Machine-learning estimates, not calculations

At the ML-estimated r²SCAN+rVV10 level, NbAs (101)/TlErS<sub>2</sub> (0001) (remark: this method failed a lab check: work of separation) shows an ideal work of separation (W<sub>sep</sub>) of 0.59 J m⁻².

According to ML-estimated r²SCAN+rVV10, Fm-3m Ag(111) on R-3m MgAl2Se4(0001) (remark: this method failed a lab check: work of separation) has an ideal work of separation (W<sub>sep</sub>) of 0.45 J m⁻².

According to ML-estimated r²SCAN+rVV10, Mo<sub>3</sub>B<sub>2</sub> (201)/cubic SrZrO<sub>3</sub> (100) (remark: this method failed a lab check: work of separation) has an ideal work of separation (W<sub>sep</sub>) of 1.58 J m⁻².

At the ML-estimated r²SCAN+rVV10 level, PdCoO<sub>2</sub> (0001)/AlP (100) (remark: this method failed a lab check: work of separation) shows an ideal work of separation (W<sub>sep</sub>) of 3.64 J m⁻².